Machine-learning estimates, not calculations

| formula | symmetry | case | functional | remark | result |
|---|---|---|---|---|---|
| silicon | - | single Ag atom replacing Si as a nearest neighbour of one F atom in an interstitial position | ML-HSE06 | shallow levels aren't counted | 0/-1 level, VBM-referenced 0.84 eV |
| monoclinic HfO2 | - | one Mg atom in place of a host Hf atom and one Ag atom in place of a host Hf atom side by side | ML-estimated HSE06 | shallow levels aren't counted | CBM-referenced depth of ε(+1/0) 5.21 eV |
| wurtzite GaN | P63mc | F_i interstitial beside carbon at a gallium site | ML-estimated HSE06 | shallow levels aren't counted | transition level for +2/+1 relative to the VBM 0.46 eV |
| ZrO2 | P42/nmc | diffusing B interstitials carrying total charge +1, tetragonal | ML-HSE06 | - | energy barrier for diffusion (excluding formation) 1.36 eV |
| diamond-cubic Ge | Fd-3m | C_i defect with the Ni_i defect as its nearest neighbour | surrogate HSE06 | shallow levels aren't counted | transition level above valence band (+1/0) 0.01 eV |
| alpha-Al2O3 | R-3c | nearest-neighbor pair of Si replacing an O atom and substitutional Mg on the Al sublattice | ML-estimated HSE06 | - | pair binding energy for a Fermi level at the conduction band's bottom -0.63 eV |
| zinc-blende GaAs | - | complex of K substituting for Ga and La replacing a Ga atom | estimated HSE06 | shallow levels aren't counted | transition level above valence band (-1/-2) 0.58 eV |
| zinc-blende GaP | - | one Ca atom in place of a host Ga atom directly beside Zr substituting for Ga | estimated HSE06 | - | binding energy (positive if they attract) (Ca_Ga(-1) + Zr_Ga(0) → Ca_Ga–Zr_Ga(-1)) 0.1 eV |
| zinc-blende InP | F-43m | Ga substituting for P next to Mg on the In site | ML-predicted HSE06 | shallow levels aren't counted | +3/+1 level relative to the VBM 0.39 eV |
| wurtzite BeO | - | complex of a missing Be atom and an extra, interstitial K atom | estimated HSE06 | - | binding energy of the complex formed via v_Be(-2) + K_i(+1) → v_Be–K_i(-1) 3 eV |
| molybdenite (MoS2) | P63/mmc | Sc substituting for Mo paired with a Ta_Mo substitution | ML-estimated HSE06 | shallow levels aren't counted | depth of the -2/-3 level below the CBM 0.41 eV |
| Hf0.5Zr0.5O2 in hafnia's polar orthorhombic form, with Hf and Zr in alternate (001) planes | - | Ca on the Hf sublattice as a nearest neighbour of one Si atom in place of a host O atom | ML-HSE06 | shallow levels aren't counted | transition level above valence band (-3/-4) 3.96 eV |
| 4H-SiC | - | Pd_Si-V_C complex | surrogate HSE06 | - | binding energy of the complex formed via Pd_Si(-1) + v_C(+2) → Pd_Si–v_C(+1) 2.71 eV |
| cubic Y2O3 | Ia-3 | Ti-on-Y substitution as a nearest neighbour of one C atom in place of a host O atom | estimated HSE06 | - | binding energy (positive if they attract) (C_O(+1) + Ti_Y(+1) → C_O–Ti_Y(+2)) 1.39 eV |
| InGaZnO4 | P2/m | Se replacing an O atom next to an extra, interstitial F atom, an ordered alloy | ML-estimated HSE06 | shallow levels aren't counted | position of the +2/+1 level above the VBM 0.75 eV |
| wurtzite AlN | P63mc | single Ga atom replacing N immediately neighbouring the Al monovacancy | ML-estimated HSE06 | shallow levels aren't counted | -1/-2 charge-state transition energy above the VBM 3.98 eV |